Machine-learning estimates, not calculations

| crystal | method | ideal work of separation [J m-2] |
|---|---|---|
| rhodium(110) (Fm-3m) deposited on TiRe(111) (Pm-3m) | estimated r2SCAN+rVV10 | 6.2 |